Machine-learning estimates, not calculations

zinc-blende SiGe (F-43m), Ba on Ge's site next to Sn on Ge's site, an ordered alloy | surrogate HSE06 | binding energy (positive if they attract) (Ba_Ge(+2) + Sn_Ge(0) → Ba_Ge–Sn_Ge(+2)) 0.18 eV
wurtzite AlN (P63mc), B on Al's site next to Se on N's site | ML-estimated HSE06 | binding energy (positive if they attract) (between neutral defects) 1.35 eV
bixbyite In<sub>2</sub>O<sub>3</sub>, arsenic–iron complex (As<sub>O</sub>–Fe<sub>i</sub>) | estimated HSE06 | binding energy (positive if they attract) (Fermi level at the host's own trapped hole's level) -3.04 eV
Ge, carbon–chlorine complex (C<sub>Ge</sub>–Cl<sub>i</sub>) | ML-estimated HSE06 (remark: shallow levels aren't counted) | transition level above valence band (+1/0) 0.59 eV
monoclinic ZrO<sub>2</sub>, cadmium–phosphorus complex (Cd<sub>Zr</sub>–P<sub>Zr</sub>) | ML-HSE06 | binding energy (positive if they attract) (Cd_Zr(-2) + P_Zr(-1) → Cd_Zr–P_Zr(-3)) 0.15 eV
Cu, copper-vacancy-assisted migration of copper-site chlorine | surrogate r2SCAN | migration barrier 0.76 eV
2H-WS2 (P63/mmc), Mo on W's site next to Ti on W's site | ML-estimated HSE06 | binding energy (positive if they attract) (Mo_W(0) + Ti_W(-2) → Mo_W–Ti_W(-2)) -0.19 eV
rutile TiO<sub>2</sub>, sulfur–vacancy complex (S<sub>O</sub>–V<sub>O</sub>) | surrogate HSE06 | binding energy (positive if they attract) (S_O(+4) + v_O(+2) → S_O–v_O(+6)) 0.3 eV
4H-SiC (P6<sub>3</sub>mc), arsenic–iron complex (As<sub>C</sub>–Fe<sub>Si</sub>) | ML-HSE06 (remark: shallow levels aren't counted) | transition level above valence band (+1/0) 0.87 eV
beta-Si3N4 (P63/m), Na on Si's site next to a vacancy of N | ML-predicted HSE06 (remark: shallow levels aren't counted) | transition level above valence band (-2/-4) 5.1 eV
tetragonal SrTiO<sub>3</sub> (I4/mcm), migration of the bismuth interstitial, q = +5 | estimated HSE06 | migration barrier 2.5 eV
GaAs, niobium–zinc complex (Nb<sub>Ga</sub>–Zn<sub>Ga</sub>) | ML-HSE06 (remark: shallow levels aren't counted) | transition level below conduction band (0/-1) 0.34 eV
quartz-type GeO<sub>2</sub>, aluminum–beryllium complex (Al<sub>Ge</sub>–Be<sub>Ge</sub>) | ML-predicted HSE06 | binding energy (positive if they attract) (between neutral defects) 1.2 eV
CaF2 (Fm-3m), S migration by the interstitial mechanism, fluorite-type, charge -2 | ML-r2SCAN | migration barrier 1.1 eV
zircon-type HfSiO<sub>4</sub> (I4<sub>1</sub>/amd), oxygen-vacancy-assisted migration of oxygen-site arsenic, q = -1 | surrogate r2SCAN | migration barrier 3.93 eV
α-Al2O3 (R-3c), Nb on Al's site next to interstitial Li | ML-predicted HSE06 | binding energy (positive if they attract) (between neutral defects) 1.98 eV
HfO<sub>2</sub> (Pca2<sub>1</sub>), lanthanum–copper complex (La<sub>Hf</sub>–Cu<sub>i</sub>) | estimated HSE06 (remark: shallow levels aren't counted) | transition level above valence band (0/-2) 4.98 eV
h-BN (P6<sub>3</sub>/mmc), manganese–sodium complex (Mn<sub>B</sub>–Na<sub>B</sub>) | surrogate HSE06 | binding energy (positive if they attract) (Mn_B(+1) + Na_B(0) → Mn_B–Na_B(+1)) 2.1 eV
wurtzite BeO (P6<sub>3</sub>mc), nitrogen–phosphorus complex (N<sub>O</sub>–P<sub>Be</sub>) | ML-estimated HSE06 | binding energy (positive if they attract) (N_O(-1) + P_Be(+3) → N_O–P_Be(+2)) 4.29 eV
zinc-blende ZnS (F-43m), zinc-vacancy-assisted migration of zinc-site niobium, q = -1 | ML-estimated HSE06 | migration barrier 1.7 eV
Si2N2O (Cmc21), Sc on Si's site next to Sn on Si's site | estimated HSE06 | binding energy (positive if they attract) (Sc_Si(0) + Sn_Si(0) → Sc_Si–Sn_Si(0)) 0.22 eV
ZnSe, zinc-vacancy-assisted migration of zinc-site tungsten, q = -2 | ML-r2SCAN | migration barrier 1.67 eV
Si, sulfur–fluorine complex (S<sub>Si</sub>–F<sub>i</sub>) | estimated HSE06 | binding energy (positive if they attract) (Fermi level at mid-gap) 1.53 eV
InGaZnO<sub>4</sub> (P2/m), magnesium–strontium complex (Mg<sub>Ga</sub>–Sr<sub>Ga</sub>), an ordered alloy | ML-HSE06 (remark: shallow levels aren't counted) | transition level above valence band (0/-1) 0.82 eV
garnet Y<sub>3</sub>Al<sub>5</sub>O<sub>12</sub> (Ia-3d), oxygen-vacancy-assisted migration of oxygen-site chlorine, q = +3 | estimated HSE06 | migration barrier 1.97 eV
GaN, migration of the titanium interstitial, q = +4 | surrogate r2SCAN | migration barrier 1.76 eV
hexagonal La<sub>2</sub>O<sub>3</sub>, tin–hydrogen complex (Sn<sub>La</sub>–H<sub>i</sub>) | ML-predicted HSE06 (remark: shallow levels aren't counted) | transition level below conduction band (-2/-4) 0.37 eV
cubic diamond (C), silicon–nickel complex (Si<sub>C</sub>–Ni<sub>i</sub>) | surrogate HSE06 | binding energy (positive if they attract) (between neutral defects) 0.25 eV
bulk 2H-WSe<sub>2</sub> (P6<sub>3</sub>/mmc), migration of the gallium interstitial, q = +1 | estimated HSE06 | migration barrier 1.31 eV
monoclinic Ga<sub>2</sub>O<sub>3</sub>, lutetium–chlorine complex (Lu<sub>Ga</sub>–Cl<sub>i</sub>) | ML-predicted HSE06 | binding energy (positive if they attract) (Lu_Ga(0) + Cl_i(0) → Lu_Ga–Cl_i(0)) 0.38 eV
quartz (SiO<sub>2</sub>) (P3<sub>2</sub>21), nitrogen–sodium complex (N<sub>i</sub>–Na<sub>i</sub>) | ML-HSE06 (remark: shallow levels aren't counted) | transition level above valence band (+3/+2) 0.24 eV
CuAu-type InGaAs<sub>2</sub>, aluminum–iron complex (Al<sub>In</sub>–Fe<sub>In</sub>), an ordered alloy | ML-HSE06 | binding energy (positive if they attract) (Al_In(0) + Fe_In(-1) → Al_In–Fe_In(-1)) -0.05 eV